Surrogate-model predictions

According to ML-r2SCAN+rVV10, a film of V(110) on MnIr(110) has a work of separation of 5.5 J/m².